# Properties predicted by machine learning for known or invented materials (not simulated directly)

compound & space group & system & functional & result \\
\hline
Rb$_{2}$La$_{3}$BiPN$_{4}$ & P2$_{1}$/m & (101) surface & ML-r²SCAN & energy of adsorption of HCOO (r²SCAN meta-GGA) -2.79 eV \\
FeSi4Ni4 & I4/mmm & (301) surface & ML-RPBE & O adsorption energy (RPBE) -0.43 eV \\
VIr$_{2}$ & P$\bar{3}$m1 & (0001) surface & ML-r²SCAN & H adsorption energy (r2SCAN) -0.36 eV \\
BaSr$_{2}$Ca$_{4}$ & P3m1 & (10$\bar{1}$0) surface & ML-RPBE & CO adsorption energy (RPBE) -1.26 eV \\
LaPdAgZn & R3m & (0001) surface & ML-RPBE & OH adsorption energy (RPBE) -1.92 eV \\
HfTiN & I4/mmm & (001) surface & an ML model of the study of adsorption in HSE06+D4 (starting from r²SCAN's structures) & OH adsorption energy (HSE06+D4) -2.02 eV \\
Cu$_{2}$Ti$_{2}$O$_{5}$ & C2/c & (111) surface & ML-r²SCAN & energy of adsorption of H$_{2}$O (r²SCAN meta-GGA) -0.87 eV \\
TmMg$_{4}$Ga$_{5}$CuNi$_{6}$ & P4/mmm & (110) surface & ML-RPBE & C adsorption energy (RPBE) 2.12 eV \\
SrHfAs$_{2}$ & R$\bar{3}$m & (10$\bar{1}$4) surface & an ML model of the study of adsorption in HSE06+D4 (starting from r²SCAN's structures) & H* adsorption energy ΔE$_{ads}$ (hybrid DFT, HSE06+D4) 0.45 eV \\
Co4P3Se5 & Pca21 & (102) surface & an ML model of the study of adsorption in HSE06+D4 (starting from r²SCAN's structures) & H* adsorption energy ΔE$_{ads}$ (hybrid DFT, HSE06+D4) -0.60 eV \\
Mo$_{3}$TcSb$_{8}$ & C2/m & (22$\bar{1}$) surface & ML-RPBE & O adsorption energy (RPBE) 0.21 eV \\
Zr$_{15}$VSi$_{16}$ & Cm & (110) surface & ML-RPBE & N adsorption energy (RPBE) -1.11 eV \\
Sc$_{2}$PdPt & Fm$\bar{3}$m & (100) surface & an ML model of the study of adsorption in HSE06+D4 (starting from r²SCAN's structures) & OH adsorption energy (HSE06+D4) -2.19 eV \\
Sc4BN3 & Pm-3m & (100) surface & ML-RPBE & H adsorption energy (RPBE) -0.76 eV \\
Li$_{2}$AuBi & F$\bar{4}$3m & (100) surface & ML-RPBE & N adsorption energy (RPBE) 1.34 eV \\
Ta4NbMo5 & P4/mmm & (113) surface & ML-RPBE & H adsorption energy (RPBE) -0.76 eV \\
HfIr$_{2}$C$_{3}$ & P$\bar{3}$m1 & (10$\bar{1}$2) surface & an ML model of the study of adsorption in HSE06+D4 (starting from r²SCAN's structures) & N* adsorption energy ΔE$_{ads}$ (hybrid DFT, HSE06+D4) -0.56 eV \\
Rh$_{2}$Cu$_{2}$Zn$_{3}$Ge & P4/mmm & (110) surface & ML-RPBE & N adsorption energy (RPBE) 1.00 eV \\
PbSeS & P213 & (100) surface & an ML model of the study of adsorption in HSE06 (starting from r²SCAN's structures) & HSE06 adsorption energy of OH 0.95 eV \\
Zn$_{4}$Ga & I4/m & (310) surface & ML-r²SCAN & O adsorption energy (r2SCAN) 0.03 eV \\
ScTi2Ir & P-3m1 & (0001) surface & an ML model of the study of adsorption in HSE06 (starting from r²SCAN's structures) & E$_{ads}$(H) from HSE06 -0.96 eV \\
Ti$_{5}$Au$_{2}$C$_{3}$ & R$\bar{3}$m & (0001) surface & ML-r²SCAN & energy of adsorption of H$_{2}$O (r²SCAN meta-GGA) -1.30 eV \\
Y8ZrTi7N16 & Im-3m & (211) surface & an ML model of the study of adsorption in HSE06+D4 (starting from r²SCAN's structures) & CO adsorption energy (HSE06+D4) -1.95 eV \\
La$_{2}$SnSe & I4$_{1}$/amd & (103) surface & ML-r²SCAN & energy of adsorption of H$_{2}$O (r²SCAN meta-GGA) -0.70 eV \\
Ti$_{5}$MoIr$_{4}$ & P4/mmm & (100) surface & an ML model of the study of adsorption in HSE06+D4 (starting from r²SCAN's structures) & CO adsorption energy (HSE06+D4) -3.01 eV \\
Mg$_{4}$PdGa$_{2}$ & Cmmm & (151) surface & ML-RPBE & HCOO adsorption energy (RPBE) -2.48 eV \\
Ti10CoSb5 & I422 & (310) surface & ML-RPBE & H adsorption energy (RPBE) -1.08 eV \\
U$_{3}$Al$_{4}$Cd$_{2}$ & F222 & (111) surface & ML-RPBE & H adsorption energy (RPBE) -0.43 eV \\
UZrN2 & P63/mmc & (10-13) surface & ML-r²SCAN & H adsorption energy (r2SCAN) -1.08 eV \\
Cu$_{3}$Pd$_{8}$ & C2/m & (10$\bar{1}$) surface & an ML model of the study of adsorption in HSE06+D4 (starting from r²SCAN's structures) & Cl* adsorption energy ΔE$_{ads}$ (hybrid DFT, HSE06+D4) -1.11 eV \\
RaPd$_{3}$O$_{4}$ & Pm$\bar{3}$n & (211) surface & ML-r²SCAN & H adsorption energy (r2SCAN) -1.30 eV \\
Ta3VB8 & P6/mmm & (10-10) surface & ML-RPBE & N adsorption energy (RPBE) -1.08 eV \\